Values estimated by a neural network for known or invented materials:

ML-r²SCAN run on orthorhombic chromium technetium germanide CrTc₆Ge₅(010) surface in Cmmm finished: surface formation energy = 1.47 J m-2
ML-r2SCAN with HSE06 band edges run on Ga4AsP3 in P-43m, S on As's site, in the growth that favours it most (remark: further charges may be stable) finished: E_form (EF at midgap) = 0.44 eV